Estimated by a model fitted to DFT

Calculations on Os(10-11) deposited on SrGa4O7(100) with estimated r2SCAN+rVV10 (remark: this method failed a lab check: work of separation) yield a W_sep of 2.67 J/m^2.

Calculations on HoAs(100) deposited on AuSn4(010) with estimated r2SCAN+rVV10 yield a W_sep of 0.97 J/m^2.

With estimated r2SCAN+rVV10, we obtain for Pb(110) deposited on GaAs(110) (remark: this method failed a lab check: work of separation) a W_sep of 0.68 J/m^2.

Calculations on Ti5Si3(10-10) deposited on K(100) with estimated r2SCAN+rVV10 yield a W_sep of 1.01 J/m^2.

With estimated r2SCAN+rVV10, we obtain for Mo2C(101) deposited on Hf2S(0001) a W_sep of 5.01 J/m^2.

With estimated r2SCAN+rVV10, we obtain for Fm-3m K2Te(110) on I-42d AgInS2(110) a W_sep of 0.65 J/m^2.

Calculations on Fm-3m TiN(100) on Pa-3 ZnSe2(110) with estimated r2SCAN+rVV10 (remark: this method failed a lab check: work of separation) yield a W_sep of 1 J/m^2.

With estimated r2SCAN+rVV10, we obtain for HfTe2(0001) deposited on Nb4O5(100) a W_sep of 1.25 J/m^2.